Machine-learning estimates, not calculations

Task: estimate the ML-HSE06 result for a complex of an interstitial F atom and substitutional Ca on the Ge site at nearest-neighbour separation in rutile GeO2.
Answer: E_B (neutral) 1.53 eV